Estimates, from a fitted model

Columns: ML-estimated band gap [eV]; ML-estimated linear thermal expansion coefficient [10⁻⁶/K]; ML-estimated coefficient of thermal conductivity [W/m·K]; ML-estimated static permittivity
InCd4N5.22Br0.78 is 1.26 8 7.1 13.0
Cu2NiGeS4 is 1.44 10 2.87 13.4
Sr3Sb2S8 is 2.12 16 1.10 14.0
Cd0.24Ga0.8Sb0.76Te0.2 is 0.76 7.0 4.86 15.1
HgAlBr4 is 3.67 30 0.475 7.7
Sm0.06Ca3.29Pr0.66Bi3 is 0.27 16 0.97 21.5
Zn0.8Ga0.2P0.15S0.85 is 2.81 7.9 4.04 9.5
Ge0.23Si0.77O2 is 7.32 11 4.29 5.1
Sr0.9Ba0.1HfS3 is 2.24 12 1.28 40.6
Sm0.94Eu0.06H6Au3C6N6O3 (P63/mcm) is 3.27 19 1.95 6.1
Ga0.8La1.2O3 is 4.71 8 3.42 17.1
Na0.56K0.44AsSe2 is 1.90 28 0.89 13.3
K2GeSe3 is 2.28 28 0.94 8.0
AgBiS0.05Se0.95O is 1.00 18 0.53 109
Tl2Sn(PS3)2 is 2.30 19 0.61 21.0
Si0.7Ge0.3O2 is 7.32 10 5.2 5.0
FeHgSe is 0.71 18 2.24 17.9
S0.06Se0.94 is 1.91 32 1.05 10.8
Fe12Ge17(B4O29)2 is 2.96 7.5 3.07 9.2
IrV3O9 is 1.01 7.5 4.16 12.1
AsP0.95Ge0.05Pt is 0.52 6.9 16.1 23.1
PbBiTeO is 0.31 19 0.75 130
Pd0.2Zn0.8CuO2 is 1.70 7.7 3.74 11.4
MgY2MnO6 is 2.47 10 3.10 16.8